Approximate values: calculated results with some random noise added.

Turning to a Mg atom occupying a Cu lattice site next to a N atom occupying an O lattice site (Mg_Cu–N_O) in cuprous oxide (Pn-3m) (remark: Mg_Cu–N_O(0) has rearranged away from the named sites), the approximate HSE06 hybrid DFT pair binding energy for neutral pair from neutral constituents (energy released on pairing) amounts to about 1.44 eV.
Within approximate PBE0, the pair binding energy for (Ge_Al-Ge_Al)⁰ formed from Ge_Al⁻ + Ge_Al⁺ (energy released on pairing) for a Ge atom occupying an Al lattice site next to a Ge atom occupying an Al lattice site (Ge_Al–Ge_Al) in α-alumina (R-3c) comes to about 0.53 eV.
For Pb-doped Ag at 650 K, the Gibbs free energy of grain boundary segregation at the approximate r2SCAN meta-GGA level of theory is about -0.40 eV.
The approximate HSE06 hybrid DFT prediction for the (0/2-) level relative to the valence band maximum of a N atom occupying an O lattice site next to a Zn atom occupying a Sn lattice site (N_O–Zn_Sn) in rutile tin dioxide is about 2.04 eV.
